Values estimated by a neural network for real and hypothetical materials (not simulated directly)

Calculations on InPd4Sc (C2/m) with ML-r2SCAN yield an enthalpy of formation of -0.7 eV/atom.

With ML-r²SCAN+rVV10, we obtain for PbCoH2F8 (C2/m) a predicted electronic band gap of 0.7 eV.

Calculations on Na3CsI4 (I4/mmm) with ML-r²SCAN+rVV10 yield an effective mass of holes of 1.6 mₑ.

Calculations on 45ZrO2·37SiO2·18TiO2 glass with ML-r²SCAN+rVV10 (remark: a learned potential made the glass) yield a formation energy of -3.3 eV/atom.